Estimated by a model fitted to DFT

Crystal & Symmetry & System & Theory & Remark & Result \\
\hline
Hf0.5Zr0.5O2 in hafnia's polar orthorhombic form, with Hf and Zr in alternate (001) planes & - & one F atom in an interstitial position adjacent to one As atom in place of a host O atom & ML-HSE06 & shallow levels aren't counted & 0/-2 charge-state transition energy above the VBM 2.94 eV \\
HfO2 & Pca21 & single Cd atom replacing Hf next to a single K interstitial & estimated HSE06 & - & binding energy of the +2 complex 0.39 eV \\
wurtzite GaN & P63mc & Br_N-F_N complex & ML-predicted HSE06 & - & binding energy (positive if they attract) (Fermi level at the valence band's top) -1.42 eV \\
β-trisilicon tetranitride & - & C substitutional on N complexed with vanadium in an interstitial position & surrogate HSE06 hybrid DFT & - & pair binding energy for C_N⁻¹ + vanadiumᵢ⁻¹ -> (C_N–vanadiumᵢ)⁻² (isolated defects minus complex) -0.16 eV \\
MgO & Fm-3m & interstitial Cd atoms, q = 0, rock-salt & ML-estimated r2SCAN & - & migration barrier 0.78 eV \\
zinc-blende GaP & - & Nb_Ga-Zn_Ga complex & ML-estimated HSE06 & - & neutral complex dissociation energy 1.52 eV \\
alpha-Al2O3 & R-3c & C_O-O_i pair & surrogate HSE06 & shallow levels aren't counted & 0/-1 charge-state transition energy above the VBM 4.85 eV \\
quartz (SiO2) & P3221 & Cd occupying one Si site and one K atom in place of a host Si atom side by side & surrogate HSE06 & shallow levels aren't counted & transition level below conduction band (-2/-3) 3.77 eV \\
ZnSe & F-43m & migration of interstitial manganese, zinc-blende, charge +2 & surrogate HSE06 & - & migration enthalpy 0.62 eV \\
zinc-blende CdTe & - & B on Cd's site next to Cl on Te's site & ML-HSE06 & - & binding energy (positive if they attract) (B_Cd(+1) + Cl_Te(+1) + 2 e⁻ → B_Cd–Cl_Te(0)) 0.1 eV \\
orthorhombic Si2N2O & - & substitutional Sb on the Si site in the first coordination shell of the Si monovacancy & surrogate HSE06 & shallow levels aren't counted & location of ε(0/-1) above the valence band edge 2.12 eV \\
zinc-blende GaAs & - & Cd on the Ga sublattice paired with substitutional As on the Ga site at nearest-neighbour distance & estimated HSE06 & - & binding energy for E_F pinned at the conduction band's bottom 0.1 eV \\